ML-r2SCAN meta-GGA predicts that the orthorhombic Li9ThSnAu17(111) surface in Cmmm has a surface energy γ of 0.84 J m⁻².
ML-r2SCAN meta-GGA gives a neutral S vacancy in GaGeBS4 in P-1 (S-rich) a defect formation energy of 2.09 eV.
ML-r²SCAN with HSE06 band edges predicts that Cu vacancy in Cu3AsS4 in I-42m (remark: further charges may be stable) has a (-1/0) charge transition level above the VBM of 0.01 eV.
ML-r²SCAN+rVV10 gives AgLaHgSe3 in Cmcm a predicted energy gap of 0.96 eV.